Surrogate-model predictions

cubic CsF(100)/cubic BaZrO3(100) by ML-predicted r2SCAN+rVV10 => interfacial work of separation 1.6 J/m2
rhombohedral CsGeI3(11-20)/tetragonal CuPN2(110) by ML-predicted r2SCAN+rVV10 => interfacial work of separation 0.4 J/m2
hexagonal GaS(0001)/hexagonal Ba4Ta2O9(0001) by ML-predicted r2SCAN+rVV10 => interfacial work of separation 0.2 J/m2
hexagonal Hf(0001)/orthorhombic IrGe(001) by ML-predicted r2SCAN+rVV10 => interfacial work of separation 4.4 J/m2
tetragonal InGaP2(112) [zincblende (110)]/cubic CsHgF3(110) by ML-predicted r2SCAN+rVV10 => interfacial work of separation 1.4 J/m2
orthorhombic RuB2(100)/rhombohedral RbTmO2(10-14) by ML-predicted r2SCAN+rVV10 (remark: this method failed a lab check: work of separation) => interfacial work of separation 1.1 J/m2
orthorhombic Ru2Si(001)/monoclinic Ca3WO6(010) by ML-predicted r2SCAN+rVV10 (remark: this method failed a lab check: work of separation) => interfacial work of separation 1.8 J/m2
hexagonal LiPd(10-11)/cubic PrMg2(111) by ML-predicted r2SCAN+rVV10 => interfacial work of separation 2 J/m2
cubic ZrW2(110)/monoclinic Pt3Si(10-1) by ML-predicted r2SCAN+rVV10 => interfacial work of separation 5.5 J/m2
tetragonal TiAl(110)/monoclinic Ni3Sn4(001) by ML-predicted r2SCAN+rVV10 => interfacial work of separation 3.2 J/m2
orthorhombic YF3(101)/InSe(0001) (P63/mmc) by ML-predicted r2SCAN+rVV10 => interfacial work of separation 0.3 J/m2
tetragonal FePt(001)/tetragonal LaOCl(001) by ML-predicted r2SCAN+rVV10 (remark: this method failed a lab check: work of separation) => interfacial work of separation 0.8 J/m2
cubic Ta(110)/hexagonal Hf(0001) by ML-predicted r2SCAN+rVV10 => interfacial work of separation 4.3 J/m2
tetragonal NbP(103)/monoclinic TaS3(10-1) by ML-predicted r2SCAN+rVV10 => interfacial work of separation 0.6 J/m2
hexagonal AlTi4N3(0001)/tetragonal TiAl3(112) by ML-predicted r2SCAN+rVV10 => interfacial work of separation 4 J/m2
cubic PrCd(110)/cubic YPtSb(110) by ML-predicted r2SCAN+rVV10 (remark: this method failed a lab check: work of separation) => interfacial work of separation 2 J/m2
cubic Fe3O4(100)/cubic PbSe(110) by ML-predicted r2SCAN+rVV10 (remark: this method failed a lab check: work of separation) => interfacial work of separation 0.8 J/m2
Fm-3m HgF2(110) on P4/nmm LaSF(101) by ML-predicted r2SCAN+rVV10 => interfacial work of separation 2 J/m2
R-3m NaInSe2(10-14) on I4/mmm Ba2SnO4(001) by ML-predicted r2SCAN+rVV10 => interfacial work of separation 0.7 J/m2
cubic PrMg2(100)/cubic YAg(110) by ML-predicted r2SCAN+rVV10 => interfacial work of separation 1.9 J/m2
cubic PrPt2(111)/tetragonal NbP(001) by ML-predicted r2SCAN+rVV10 => interfacial work of separation 3.5 J/m2
hexagonal VB2(10-11)/orthorhombic GeSe(100) by ML-predicted r2SCAN+rVV10 (remark: this method failed a lab check: work of separation) => interfacial work of separation 0.9 J/m2
hexagonal NbSe2(0001)/tetragonal AgInSe2(101) by ML-predicted r2SCAN+rVV10 (remark: this method failed a lab check: work of separation) => interfacial work of separation 0.3 J/m2
cubic Cr(111)/cubic YPt2(111) by ML-predicted r2SCAN+rVV10 => interfacial work of separation 3.7 J/m2
cubic TiNiSn(110)/cubic NbFeSb(110) by ML-predicted r2SCAN+rVV10 => interfacial work of separation 4.6 J/m2
cubic RbGeI3(100)/cubic KZnF3(110) by ML-predicted r2SCAN+rVV10 => interfacial work of separation 0.3 J/m2
tetragonal SrGa4(103)/cubic SrMg(100) by ML-predicted r2SCAN+rVV10 => interfacial work of separation 1.6 J/m2
Ti(0001) deposited on VN(110) (rock salt type) by ML-predicted r2SCAN+rVV10 (remark: this method has passed no lab check, and failed one on pairs that react) => interfacial work of separation 5.2 J/m2
tetragonal TaO2(100)/cubic Li(100) by ML-predicted r2SCAN+rVV10 => interfacial work of separation 1.2 J/m2
I41/amd GdVO4(110) on P21/c Bi2O3(010) by ML-predicted r2SCAN+rVV10 => interfacial work of separation 0.6 J/m2
cubic RuAl(100)/cubic V(111) by ML-predicted r2SCAN+rVV10 => interfacial work of separation 7.1 J/m2
hexagonal La(0001)/rhombohedral AlF3(0001) by ML-predicted r2SCAN+rVV10 (remark: this method failed a lab check: work of separation) => interfacial work of separation 1.7 J/m2